Crystal, Functional, Remark, CBO (LaLuO3 − MoSe2) [eV]
a-LaLuO3/ML MoSe2 heterojunction, ML-r2SCAN with hybrid band edges, a learned potential made the glass; this method failed a lab check, 3.3